BaB₂Sb₂O₇ (space group C2/c, no. 15); ML-r2SCAN; hole polaron binding: 214 meV
Hf₃Si₄Ga₄ (space group Immm, no. 71); ML-r2SCAN; density: 8.4 g/cm³
La16Mg2Al2AgHg (space group C2/m); ML-r2SCAN; interband ε2 (2 eV): 21
neodymium scandium oxide (NdScO₃) (space group I4/mcm, no. 140); ML-r2SCAN; hole mass (along c): 1.5 m_e
aluminum orthoniobate (AlNbO₄) (space group C2/m, no. 12); ML-r2SCAN; highest polar longitudinal frequency: 1036 cm-1
TiIn₁₅NiAg₁₀ (space group P2/m, no. 10); ML-r2SCAN; magnetic moment: 0.00 μB/atom
YPdFeAu2 (space group R-3m); ML-r²SCAN+rVV10; states at the Fermi level: 0.51 per eV per atom
La4TlCdIn2Pd3 (space group I4mm); ML-r2SCAN; permittivity at 633 nm (ε2): 16
Ca₆As₃HBr₂ (space group P3̄m1, no. 164); ML-r2SCAN; electron mass (in the ab plane): 0.8 m_e
LaIn₂Au₃ (space group Cmmm, no. 65); ML-r²SCAN+rVV10; density: 12 g/cm³
Mo2ScGe (space group Cmcm); ML-r2SCAN; permittivity at 633 nm (ε2): 25
Ge₂H₈Li₂N₈O₈ (space group C2/c, no. 15); ML-r²SCAN+rVV10 shifted to the HSE06 gap; birefringence at long wavelengths: 0.26
lithium magnesium borate (LiMgBO₃) (space group P1̄, no. 2); ML-r2SCAN; total infrared intensity: 3767 km/mol
Mg₁₄ZrAl₂Co₄Cu (space group F4̄3m, no. 216); ML-r2SCAN; states at the Fermi level: 0.49 per eV per atom
Fe2AuGa (space group P4/mmm); ML-r2SCAN; interband ε2 (1.25 eV): 26
CoAlSe₃ (space group P1̄, no. 2); ML-r2SCAN; estimated least direct gap: 0.6 eV
CaIr2P2 (space group P3221); ML-r²SCAN shifted to the HSE06 gap; onset of direct absorption at 10 per μm: 0.9 eV
Ca₁₀Cd₅Se₁₂O₃ (space group I4̄m2, no. 119); ML-r2SCAN; elastic constant (C12): 37 GPa
Sr₂AgLi₇ (space group P4̄m2, no. 115); ML-r2SCAN; sunlight absorbed by an opaque piece: 17 %
ErNi₃Mg₉ (space group R32, no. 155); ML-r2SCAN; elastic constant (C11): 101 GPa
BiAsF₈ (space group P2₁/m, no. 11); ML-r²SCAN+rVV10; universal anisotropy index: 2.5
CuAlAuK4 (space group I-4); ML-r2SCAN; isochoric specific heat at 298 K: 0.38 J/(g K)
Zn₃Sn₃As₆PdRh (space group Cmmm, no. 65); ML-r²SCAN+rVV10; interband ε2 (0.75 eV): 31
BaLa₁₄Y₄S₁₉ (space group Cmmm, no. 65); ML-r²SCAN+rVV10; mean interband ε2 from 800 to 2500 nm: 6